Estimates, from a fitted model

compound | ML-estimated highest Raman-active frequency [cm-1]
KIn(SiO3)2: 1100
Fe(ClO3)3: 1200
Nd3Mn3Be2N3O5: 810
cubic Ga3NAs2 (F-43m, #216): 520
Ba5SnH6O10: 2300
Si2Ge2Pt: 380
Cu0.784Ag0.196Mn0.96As: 250
CeSbTeSe2: 190
KNbGe3O9: 990
Cs2HgC4P4: 1700
PrNiPO: 480
RbNb(SiO3)3: 1200
monoclinic SrH2CClO3 (C2/m, #12): 3300
FeI3: 210
Sr0.97Ba0.03CO3: 1600
Ba2CuMoO6: 800